## Fe2Au5As3 (space group Pmn21)
ML-r2SCAN+rVV10 results
minimum reflectance of the dip: 53 %

## SnBi2TePd14 (space group Cm)
ML-r2SCAN results
minimum reflectance of the dip: 55 %

## Mg2Pd3Al2 (space group C2/m)
ML-r2SCAN results
minimum reflectance of the dip: 40 %

## Au3 Ca2 Ga4 Zn1 (space group P$\bar{4}$m2, tetragonal)
ML-r2SCAN results
minimum reflectance of the dip: 53 %

## Ca4 Ga6 La3 Sr3 (space group P6/mmm, hexagonal)
ML-r2SCAN results
minimum reflectance of the dip: 52 %

## Ca2Ti9Co3Ge12Bi4 (space group P-4m2)
ML-r2SCAN results
minimum reflectance of the dip: 48 %

## La1 P2 Sb4 Y6 (space group P321, trigonal)
ML-r2SCAN+rVV10 results
minimum reflectance of the dip: 34 %

## Ca1 Rh4 Sc2 Sn3 (space group I4/mmm, tetragonal)
ML-r2SCAN results
minimum reflectance of the dip: 43 %

## Al1 Cu1 Fe3 Ga1 Pd1 (space group F$\bar{4}$3m, cubic)
ML-r2SCAN results
minimum reflectance of the dip: 45 %

## Al2 Mg1 Y4 (space group R$\bar{3}$m, rhombohedral)
ML-r2SCAN results
minimum reflectance of the dip: 46 %

## Al1 La1 Sc1 (space group Pnma, orthorhombic)
ML-r2SCAN results
minimum reflectance of the dip: 53 %

## Th2Mn2GaSi3Rh3 (space group I4/mmm)
ML-r2SCAN results
minimum reflectance of the dip: 46 %